To the reader: each result here is what a machine-learned model estimates the named functional would give, not a calculation or measurement. Some random noise has been added.

With surrogate r2SCAN, the segregation energy for one Zn atom in an interstitial position at the boundary between Si(001) and a film of Sc3Si5 (AlB2 type with ordered vacancies) (remark: an idealized interface) is -2.2 eV.
Estimated dopant segregation energy for interstitial Li at the interface of Si(001) with an overlayer of LaGe (remark: an idealized interface) (surrogate r2SCAN): about -0.6 eV.
Going by surrogate r2SCAN, the segregation energy (minimum dopant energy over interface sites minus its energy within the semiconductor) for Te on a host lattice site at an interface site in the Li/Si(001) stack (remark: an idealized interface) should be -4.7 eV.
Checked the surrogate r2SCAN energy of segregation (dopant at the optimal interface site minus dopant in the semiconductor) for a substitutional Bi atom at the junction of Cd (hcp) and Si(110) (remark: an idealized interface) and got -1.4 eV.
Surrogate r2SCAN puts the interface segregation energy for one Fe atom in an interstitial position at the Ca/Si(001) interface (remark: an idealized interface) at about -1.8 eV.
Using surrogate r2SCAN, we find that the interfacial segregation energy for C on the Si sublattice at the interface between HfN and Si(001) (remark: an idealized interface) is -0.2 eV.
The entry for an interstitial Ru atom in the interfacial region of Sc3Si5/Ge(001) (remark: an idealized interface) records the surrogate r2SCAN interface segregation energy (referenced to the dopant inside the semiconductor, negative if the best interface site attracts it) as about -3.26 eV.
Result for amorphous Lu2O3 on Ge(001) with a single Hf interstitial at the interface (remark: an idealized interface; a learned potential made the glass), surrogate r2SCAN level, energy of segregation (dopant at the optimal interface site minus dopant in the semiconductor): -6.0 eV.
In surrogate r2SCAN, the interfacial segregation energy (energy at the preferred interface site, taking the semiconductor interior as zero) associated with one Nb atom in an interstitial position at the interface between V3Pd and Si(111) (remark: an idealized interface) is -3.4 eV.
The interfacial segregation energy (energy at the preferred interface site, taking the semiconductor interior as zero) obtained with surrogate r2SCAN for substitutional Te on the Si site at an interface site in the amorphous ErLaO3/Si(001) stack (remark: an idealized interface; a learned potential made the glass) is -1.1 eV.
Within surrogate r2SCAN, the energy of segregation (dopant at the optimal interface site minus dopant in the semiconductor) for an extra Li atom between lattice sites at the boundary between SiGe(110) and a film of TiSi2 (remark: an idealized interface) comes to -0.94 eV.
Method: surrogate r2SCAN; property: interface segregation energy (lowest-energy interface site minus semiconductor bulk site); structure: a single Sn atom replacing Si at the plane of contact between RuZn3 and Si(001) (remark: an idealized interface); value: 0.08 eV.
If surrogate r2SCAN is used for C on the Si sublattice at the plane of contact between amorphous Al0.6Nd0.4O1.5 and Si(001) (remark: an idealized interface; a learned potential made the glass), the resulting bulk-to-interface segregation energy is -1.18 eV.
If surrogate r2SCAN is used for N at a site normally held by Si sitting between the HfSi film and the SiGe(110) surface (remark: an idealized interface), the resulting interface segregation energy is about -3.5 eV.
The surrogate r2SCAN dopant segregation energy (positive if the dopant prefers the semiconductor interior to every interface site) for Al at a site normally held by Si in the interfacial region of NbNi3/Si(001) (remark: an idealized interface) is -1.5 eV.
Going by surrogate r2SCAN, the segregation energy (dopant energy at the best interface site minus that inside the semiconductor) for Ga occupying one Si site at the interface of Si(111) with an overlayer of CaGe2 (CaSi2 type) (remark: an idealized interface) should be -0.6 eV.
Note on the Te_Si substitutional defect at the interface that SiGe(110) forms with HfN (rock salt) (remark: an idealized interface): interfacial segregation energy (energy at the preferred interface site, taking the semiconductor interior as zero) with surrogate r2SCAN is about -2.74 eV.
Surrogate r2SCAN predicts the solute segregation energy (energy with the dopant at its preferred interface site less that with it in the semiconductor) for the SrSi/Si(110) heterointerface hosting the N interstitial (remark: an idealized interface) to be -3.5 eV.
